| Compound | Functional | Remark | E_v(film) - E_v(substrate) [eV] |
|---|---|---|---|
| F-43m ErAuSn(100) on P-4m2 Ga2AsP(100) [zincblende (110)] | ML-r2SCAN+rVV10 with HSE06 band edges | 4f levels left out | 0.79 |